Surrogate-model predictions for real and hypothetical materials (not calculations):

ZnAl2Te4 (I-42m)
functional: ML-r2SCAN+rVV10
conduction-band effective mass: 0.4 mₑ

Ni₅Al₆O₁₄ (P1̄)
functional: ML-r2SCAN
conduction-band effective mass: 14 mₑ

Rb₄Ta₂S₁₁ (P1̄)
functional: ML-r2SCAN
conduction-band effective mass: 4 mₑ

Ba2CuPaS5 (Cmc21)
functional: ML-r2SCAN+rVV10
conduction-band effective mass: 9 mₑ

Cs₂CaEuSb₂ (P4̄m2)
functional: ML-r2SCAN+rVV10
conduction-band effective mass: 0.5 mₑ

CrTaSiO₆ (P4₂nm)
functional: ML-r2SCAN+U
conduction-band effective mass: 1.5 mₑ

Nb₃SeI₄Br₃ (P3m1)
functional: ML-r2SCAN+rVV10
conduction-band effective mass: 2.3 mₑ

LiY₂CuSe₄ (P2/m)
functional: ML-r2SCAN+rVV10
conduction-band effective mass: 0.5 mₑ

NaSrYH₆ (P6̄)
functional: ML-r2SCAN
conduction-band effective mass: 1.1 mₑ

Ga₂BSb₃O₁₂ (Cmmm)
functional: ML-r2SCAN
conduction-band effective mass: 0.3 mₑ

MoOF₂ (Cc)
functional: ML-r2SCAN+U
conduction-band effective mass: 1.9 mₑ

YCuHgGeSe₄ (Cmmm)
functional: ML-HSE06 with spin–orbit coupling
conduction-band effective mass: 0.3 mₑ

SrSn₂O₅ (Cmce)
functional: ML-HSE06 with spin-orbit coupling where it matters, over all directions
conduction-band effective mass: 0.3 mₑ

MgGa₂Ag₂BIrO₉ (P1̄)
functional: ML-r2SCAN
conduction-band effective mass: 6 mₑ

Mn₁₄VGa₂Sb₇O₃₂ (P2₁/c)
functional: ML-r2SCAN+U
conduction-band effective mass: 1.3 mₑ

Mg₄Ta₂Te₃Se₁₀ (P1)
functional: ML-r2SCAN+rVV10
conduction-band effective mass: 0.7 mₑ

Gd₂GeAt₂ (P3̄m1)
functional: ML-r2SCAN+rVV10
conduction-band effective mass: 0.4 mₑ

CaS₂O₆ (R3), carriers: both
functional: ML-HSE06 with spin-orbit coupling where it matters, over all directions
conduction-band effective mass: 1.1 mₑ

Rb3Tl2Fe6AgCl24 (Cm)
functional: ML-r2SCAN+U+rVV10
conduction-band effective mass: 33 mₑ

C11H5N3O4 (P-1)
functional: ML-r2SCAN+rVV10
conduction-band effective mass: 6 mₑ

CaBr₄ (P1̄)
functional: ML-r2SCAN+rVV10
conduction-band effective mass: 1.3 mₑ

Cd₂Si₂AsP₃ (C2)
functional: ML-r2SCAN, without spin-orbit coupling, over all directions
conduction-band effective mass: 0.3 mₑ

AuSe₂Br₂ (P1̄)
functional: ML-r2SCAN+rVV10
conduction-band effective mass: 0.7 mₑ

C₅H₇BrO₂Pd (P2/c)
functional: ML-r2SCAN
conduction-band effective mass: 6 mₑ

BiCu₂O₄ (C2/c)
functional: ML-r2SCAN+U
conduction-band effective mass: 1.8 mₑ

HgInBr3 (R-3)
functional: ML-r2SCAN+rVV10
conduction-band effective mass: 0.6 mₑ

natisite-type Li₂VSiO₅
functional: ML-r2SCAN
conduction-band effective mass: 8 mₑ

C₄H₃Cl₄O₄Tl (P1̄)
functional: ML-r2SCAN+rVV10
conduction-band effective mass: 4 mₑ

K₂Cu₂TeO₆ (Pnn2)
functional: ML-r2SCAN+U
conduction-band effective mass: 6 mₑ

Ge₉H₁₈Ta₂O₂ (P1̄)
functional: ML-r2SCAN+rVV10
conduction-band effective mass: 1.8 mₑ

Ac₂MgTeO₆ (C2/m)
functional: ML-r2SCAN+U
conduction-band effective mass: 0.8 mₑ

Al₂GeCl₈ (C2/m)
functional: ML-r2SCAN+rVV10
conduction-band effective mass: 1.7 mₑ